These calculated values have been blurred a little, so none is exact

Task: estimate the approximate HSE06 result for Ge at a site normally held by Zr and Cl on the O sublattice on neighbouring sites in baddeleyite (ZrO2) (remark: Cl_O–Ge_Zr(+5) may not be converged; the host may rearrange around Cl_O–Ge_Zr(+5)).
Answer: transition level above valence band (+5/+1) 0.61 eV

Task: estimate the approximate HSE06 result for the Si_Al-Zr_Al complex in α-Al2O3 (remark: some electrons of Si_Al–Zr_Al(-3) may be the host's own).
Answer: transition level above valence band (-2/-3) 7.81 eV

Task: estimate the approximate HSE06 result for a cadmium vacancy next to a missing tellurium atom in zinc-blende CdTe.
Answer: association energy for v_Cd(0) + v_Te(+2) → v_Cd–v_Te(+2) 0.61 eV

Task: estimate the approximate HSE06 result for C on La's site in hexagonal La2O3 (remark: a lower state of C_La(+2) may be missing; C_La can rearrange into a lower defect).
Answer: E_C − ε(+2/+1) 4.65 eV

Task: estimate the approximate HSE06 result for the Sc_Si-C_i pair in 4H-SiC.
Answer: transition level above valence band (-1/-2) 3.04 eV

Task: estimate the approximate HSE06 result for the N vacancy immediately neighbouring substitutional P on the Si site in β-Si3N4 (remark: P_Si–v_N can rearrange into a lower defect).
Answer: binding energy associated with P_Si(+1) + v_N(-1) → P_Si–v_N(0) 2.34 eV

Task: estimate the approximate HSE06 result for Si on Al's site next to a vacancy of La in rhombohedral LaAlO3 (remark: the host may rearrange around Si_Al–v_La(0)).
Answer: E_B (neutral) 5.46 eV

Task: estimate the approximate r2SCAN result for interstitial Ag with charge 0 in BN (zinc-blende, unpaired electrons: 1).
Answer: migration barrier (in all three dimensions) 2.74 eV